Properties predicted by machine learning (not calculations):

When ZrRu2 on AlGaSb2(001) is calculated with ML-DFT-r2SCAN, the interfacial energy σ is 0.46 J/m^2.
When Pd5B2 on AlGaN2(10-10) is calculated with ML-DFT-r2SCAN, the interfacial energy σ is 1.52 J/m^2.
When HfC on a 3C-SiC(001) substrate is calculated with ML-DFT-r2SCAN, the interfacial energy σ is 2.60 J/m^2.
When ZrSi2 on a ZnTe(110) substrate is calculated with ML-DFT-r2SCAN, the interfacial energy σ is 0.57 J/m^2.
When Ti2AlC on an AlGaN2(0001) substrate is calculated with ML-DFT-r2SCAN, the interfacial energy σ is -1.95 J/m^2.
We ran ML-DFT-r2SCAN on AuZn on an AlSb(110) substrate and found that its interfacial energy σ is 0.48 J/m^2.
When Ru on a ZnTe(001) substrate is calculated with ML-DFT-r2SCAN, the interfacial energy σ is 1.72 J/m^2.
When Ti2N on an AlN(10-10) substrate is calculated with ML-DFT-r2SCAN, the interfacial energy σ is 1.56 J/m^2.
We ran ML-DFT-r2SCAN on Rh2Si on 4H-SiC(0001) and found that its interfacial energy σ is 1.39 J/m^2.
When PtBi2 on an In2AsP(110) substrate is calculated with ML-DFT-r2SCAN, the interfacial energy σ is 0.67 J/m^2.
We ran ML-DFT-r2SCAN on NbPd3 on CdTe(110) and found that its interfacial energy σ is 0.68 J/m^2.
When MgGa2 on CdSe(10-10) is calculated with ML-DFT-r2SCAN, the interfacial energy σ is -0.17 J/m^2.